Task: estimate the ML-HSE06 + SOC result for In0.375Ga0.625As0.8125Sb0.1875/InAs0.625P0.375 on Zn0.125Cd0.875Se(001).
Answer: predicted band gap E_g of In0.375Ga0.625As0.8125Sb0.1875 0.304 eV

Task: estimate the ML-r2SCAN result for V_O (q = 0) in Gd17BiO27 (P3).
Answer: vacancy-induced change in total magnetic moment -0.002 μ_B

Task: estimate the ML-r2SCAN result for Cr3InB4 (Pmmm).
Answer: ρλ along the worst axis 86 ×10⁻¹⁶ Ω m²

Task: estimate the ML-r2SCAN result for Li2Pb2O3 (I213).
Answer: ε_ion 8.4

Q: What does ML-r2SCAN give for W2Mn5SiMg2 (Cmc21)?
A: The maximum sphere-projected spin moment is 2.82 μ_B.

Task: estimate the ML-r2SCAN result for Mg3Fe8Ir4Pt (P4/mmm).
Answer: spin polarization of the density of states at the Fermi level -48 %

Task: estimate the ML-r2SCAN result for CaAu2Pt (Pmmn).
Answer: imaginary part of the interband dielectric function at 1 eV 28.1

Q: What does ML-r2SCAN give for Sr7Au10 (R-3m)?
A: The imaginary part of the interband dielectric function at 2 eV is 9.5.

Task: estimate the ML-r2SCAN result for BaAuZn2Ge (I4mm).
Answer: intensity reflection coefficient at 633 nm 52.8 %

Q: What does ML-r2SCAN give for Ca3Mg4In4 (Immm)?
A: The imaginary part of the interband dielectric function at 3 eV is 9.7.

Q: What does ML-r2SCAN+U give for Ag3Cr(PO4)2 (C2/m)?
A: The energy by which FM order is favored over the best competing order is -1 meV per magnetic atom.

Q: What does ML-r2SCAN give for BaYAl2Ge (Cmcm)?
A: The imaginary part of the interband dielectric function at 2 eV is 15.9.

Task: estimate the ML-r2SCAN result for PdRu(AsO4)2 (C2/m) (at 300 kelvin).
Answer: C_v-weighted anharmonic phonon linewidth as % of frequency 1.76

Task: estimate the ML-r2SCAN+rVV10 result for ordered BaTe0.75S0.25 (Cmmm) (at 300 kelvin).
Answer: κ-weighted median phonon speed 1.64 km/s

Q: What does ML-r2SCAN give for Sc3Fe2Co14Ge6 (C2/m)?
A: The volumetric mass density is 7.79 g/cm³.

Q: What does ML-r2SCAN and r2SCAN+rVV10 give for Po6Mo5W9Se24S16 (P-6m2)?
A: The ε_ion is 0.344.